Estimates only: a machine-learned model predicted what each named method would give, and no value below is a calculation or measurement. Some random noise has been added.

The ML-estimated r2SCAN+rVV10 data give the film-substrate work of separation (including relaxation, with the impurity remaining on the surface where it is more stable) for the interface between Ag(111) and HfSi(111) containing 6.2 C atoms per square nanometre (remark: this method has passed no lab check, and failed one on pairs that react) as 1.6 J/m2.
In this work, the binding energy E_b for neutral pair from neutral constituents (energy cost of separating the pair) for Cl on O's site next to W on Zr's site in monoclinic ZrO2 (P21/c) at the ML-estimated HSE level is 3.0 eV.
System: Sb at a site normally held by S immediately neighbouring substitutional Te on the S site in single-layer MoS2; functional: ML-estimated HSE; pairing energy (isolated neutral defects minus neutral pair, positive if bound): about 0.4 eV.
The short answer is that the ML-estimated HSE binding energy (positive if they attract) (between neutral defects) for a complex of an aluminum vacancy defect and palladium at an interstitial site in rhombohedral lanthanum aluminum oxide (R-3c) is 7.8 eV.
Entry for the Pt(111)-on-baddeleyite-structured ZrO2(001) interface carrying 0.40 ML of S (remark: this method failed a lab check: a work of adhesion's change between two substrates): ML-estimated r2SCAN+rVV10 relaxed separation work = 0.4 J/m2.
What does ML-estimated r2SCAN+rVV10 give for the relaxed interfacial work of separation of a film of Au(111) on Nb-terminated NbB2(0001) with F at 8.0 atoms per nm² at the interface (remark: this method has passed no lab check, and failed one on pairs that react)? about 1.1 J/m2.
If you need the segregation energy (best interface site versus semiconductor bulk, negative values favour pile-up) for C occupying one Si site at the Cr/Si(100) interface (remark: an idealized interface), ML-estimated r²SCAN gives about -0.7 eV.
In ML-estimated r²SCAN, the segregation energy per dopant atom associated with the Be-on-Ge substitution at the interface of Ge(111) with an overlayer of TiCu2Al (relaxed from COD 1541231) (remark: an idealized interface) is -1.2 eV.
